1. Mo9Zn5Sr4Ba2 (Pm-3n, No. 223): ML-DFT-r2SCAN average linear thermal expansivity at room temperature 11 ×10⁻⁶ K⁻¹
2. CrN (Fm-3m): ML-DFT-r2SCAN average linear thermal expansivity at room temperature 6 ×10⁻⁶ K⁻¹
3. TiGa2Ge (I4/mmm): ML-r2SCAN, quasi-harmonic to first order direction-averaged linear expansion coefficient αL(300 K) computed with the r2SCAN functional 16 ×10⁻⁶ K⁻¹
4. AmFrPo2 (R-3m, No. 166): ML-DFT-r2SCAN average linear thermal expansivity at room temperature 20 ×10⁻⁶ K⁻¹
5. Zn2Mg5CsP5 (P1, No. 1): ML-r2SCAN+rVV10, quasi-harmonic to first order direction-averaged linear expansion coefficient αL(300 K) computed with the r2SCAN functional 13 ×10⁻⁶ K⁻¹
6. Al2Hf (I4/mcm, No. 140): ML-DFT-r2SCAN average linear thermal expansivity at room temperature 9 ×10⁻⁶ K⁻¹
7. Ag6MgB4 (R-3, No. 148): ML-r2SCAN, quasi-harmonic to first order direction-averaged linear expansion coefficient αL(300 K) computed with the r2SCAN functional 16 ×10⁻⁶ K⁻¹
8. Ti5Ga4 (P41212): ML-r2SCAN, quasi-harmonic to first order direction-averaged linear expansion coefficient αL(300 K) computed with the r2SCAN functional 10 ×10⁻⁶ K⁻¹